Estimates, from a fitted model

For each compound: ML-estimated low-frequency dielectric constant; ML-estimated melting point [kelvins]; ML-estimated band gap E_g [electron-volts]; ML-estimated formation enthalpy per atom [eV/atom]
Mg2InNb0.6Ta0.4W0.02O6.06, 18.1 1975 4.07 -2.77
Eu2Mo2O9, 12.4 1595 3.59 -2.75
La3GaB4O12, 13.1 1712 6.00 -3.20
SnHfO3 (Pbam, #55), 26.1 1554 2.73 -2.82
BaClS2, 9.3 988 2.75 -1.74
SrHf0.2Ti0.8O3, 205 2196 3.28 -3.50
AlMgO3, 9.5 2035 7.54 -3.16
BaSr2Si2O7, 10.9 1947 6.47 -3.40
Zr3SiO8, 17.7 2207 5.69 -3.63
MgNb2Pb3Se9, 48.8 1148 1.03 -0.75
DyAlTe3, 13.7 1281 1.26 -1.09
La0.6Y0.4AlO3, 21.6 2184 6.36 -3.73
Mg9Si6As3N11, 10.7 1723 3.53 -1.10
Na2TeSeO6 (P213, #198), 7.9 985 3.98 -1.49
Ca3ZrMn3Mo8O32, 9.9 1369 2.51 -2.36
Ba4DyHo3O10, 20.4 2229 4.76 -3.49
Ni0.66Fe0.34O, 13.6 1848 2.85 -1.36
AgTa0.3Nb0.7O3, 314 1508 2.76 -2.11
ordered Sr0.6Ca0.4I0.6Br1.4, 7.7 918 5.39 -2.26
MnAg2O2, 15.2 1295 1.36 -0.98
Sr4Sm4Co2Pt3O18, 16.2 1898 2.00 -2.49
Ba3CdNb2O9, 57 1984 3.71 -2.99
CaB2H12C2O14, 5.3 589 6.71 -1.56
Sr2TiSi2Bi6O17, 44.8 1356 3.43 -2.23
MnAlO3, 12.5 1855 1.99 -2.74
Rh0.5Al0.5F3, 4.97 1103 3.88 -2.78
NaCdSb, 23.0 933 0.50 -0.38
Ca6Ga7Te16, 14.0 1164 1.18 -0.99
Sr0.9Ba0.1F2, 6.7 1609 10.54 -4.22
Sr4Ta2O9 (P-3c1, #165), 14.1 2173 4.84 -3.29
GdBi(PO4)2, 15.3 1484 5.05 -2.69
BeAgP0.2Ta0.8O4, 18.1 1441 3.49 -2.41